Estimates for ideal, clean interfaces

We ran estimated r²SCAN+rVV10 on orthorhombic CaTi2O4(010) on an orthorhombic ZnGeN2(100) substrate (remark: this method failed a lab check: work of separation) and found that its work of separation (WoS) is 2.42 J m⁻².